Estimated by a model fitted to DFT

Q: What does ML-predicted HSE06 give for Zn occupying one Si site with Ga at a site normally held by Si as its nearest neighbour in α-quartz SiO2 (remark: shallow levels aren't counted)?
A: The -1/-2 ionization level above the VBM is 2.88 eV.

Q: What does surrogate HSE06 give for C on the In sublattice as a nearest neighbour of substitutional N on the O site in bixbyite In2O3 [Ia-3] (remark: shallow levels aren't counted)?
A: The transition level above valence band (+4/+3) is 1.24 eV.

Q: What does surrogate HSE06 give for P on the Ca sublattice immediately neighbouring a vacancy left by a missing Ca atom in CaF2 [Fm-3m] (remark: shallow levels aren't counted)?
A: The transition level for +2/+1 relative to the VBM is 0.9 eV.

Q: What does ML-HSE06 give for the Cl interstitial as a nearest neighbour of Te on the Ge sublattice in diamond-cubic Ge [Fd-3m] (remark: shallow levels aren't counted)?
A: The location of ε(+2/+1) above the valence band edge is 0.1 eV.

Q: What does surrogate HSE06 give for Mg on the Zr site paired with an extra, interstitial Ni atom in monoclinic ZrO2 (remark: shallow levels aren't counted)?
A: The location of ε(-1/-2) above the valence band edge is 3.72 eV.

Task: estimate the estimated HSE06 result for Te at an O site beside Sr replacing a Hf atom in monoclinic HfO2 (remark: shallow levels aren't counted).
Answer: transition level above valence band (+4/+2) 1.52 eV

Task: estimate the ML-predicted HSE06 result for Al substituting for C and the Ni_i defect side by side in C [Fd-3m] (remark: shallow levels aren't counted).
Answer: ε(0/-1) referenced to the valence band edge 3.54 eV

Q: What does estimated HSE06 give for Sc on Ga's site next to interstitial O in alpha-GaN (remark: shallow levels aren't counted)?
A: The position of the +1/0 level above the VBM is 0.32 eV.

Task: estimate the ML-estimated HSE06 result for Cl on C's site next to interstitial Cu in 4H-SiC [P63mc] (remark: shallow levels aren't counted).
Answer: ε(+1/0) − E_V 2.48 eV

Q: What does ML-predicted HSE06 give for the Na_Al-Sr_Al pair in theta-Al2O3 [C2/m] (remark: shallow levels aren't counted)?
A: The E(-2/-3) − E_VBM is 2.48 eV.

Q: What does estimated HSE06 give for Re on La's site next to Zr on La's site in hexagonal La2O3 (remark: shallow levels aren't counted)?
A: The position of the -1/-2 level above the VBM is 4.7 eV.

Q: What does ML-predicted HSE06 give for Re on Si's site next to Si on N's site in β-Si3N4 (remark: shallow levels aren't counted)?
A: The 0/-1 charge-state transition energy above the VBM is 3.64 eV.